Learned estimates of DFT results for real and hypothetical materials (not calculations).

At the ML-r2SCAN+U level, Ba₁₅Cu₈PdW₈O₄₈ (Pmm2, orthorhombic) shows a bulk modulus K of 126 GPa.
According to ML-r²SCAN, CeMgAl₂Cu₄Pt₃ (P2/m, monoclinic) has a bulk modulus K of 132 GPa.
According to ML-r²SCAN, Sc₂Ti (Cmcm, orthorhombic) has a bulk modulus K of 64 GPa.
At the ML-r²SCAN level, Pd₄Au₃Al (C2/m, monoclinic) shows a bulk modulus K of 167 GPa.
At the ML-r²SCAN level, Hf₃Ni₂Rh₂As₄ (Pm, monoclinic) shows a bulk modulus K of 156 GPa.
At the ML-r²SCAN level, Lu₃NbO₇ (C2, monoclinic) shows a bulk modulus K of 160 GPa.
At the ML-r²SCAN level, ZrNi₆Ga (P4/mmm, tetragonal) shows a bulk modulus K of 195 GPa.
According to ML-r²SCAN, KAgBaZnF₆ (F-43m, cubic) has a bulk modulus K of 74 GPa.
According to ML-r2SCAN+rVV10, C₁₇H₂₀O (Cc, monoclinic) has a bulk modulus K of 11.0 GPa.
According to ML-r2SCAN+rVV10, NbZnAl₂ (P4/mmm, tetragonal) has a bulk modulus K of 139 GPa.
According to ML-r²SCAN, La9FeNi13Au12 (C2221) has a bulk modulus K of 107 GPa.
According to ML-r2SCAN+rVV10, V₃P₂Te (P-3m1, trigonal) has a bulk modulus K of 93 GPa.